Surrogate-model predictions

At the ML-HSE level, a Se-for-O substitution paired with an O interstitial in monoclinic HfO2 (space group P2_1/c) shows a binding energy for Fermi energy at the conduction band edge (> 0 is attractive) of 0.49 eV.